| compound | symmetry | functional | shear modulus G [GPa] |
|---|---|---|---|
| LiGePdAl | Pc | ML-r²SCAN | 43.1 |